# A fitted model's guesses for known or invented materials

[ML-DFT (r2SCAN)] tetragonal BaHfN2 (space group P4/nmm, #129): static relative permittivity = 27